# Values estimated by a neural network for known or invented materials (not simulated directly)

Task: estimate the ML-r2SCAN result for W2Mo3Ta2Ba9O29 in P-1, no. 2.
Answer: formation energy E_f calculated with spin–orbit coupling (SOC) -2.98 eV per atom

Task: estimate the ML-r2SCAN+rVV10 result for ZrO5N2 in Pnma, no. 62.
Answer: total magnetic moment per atom 0.000 Bohr magnetons per atom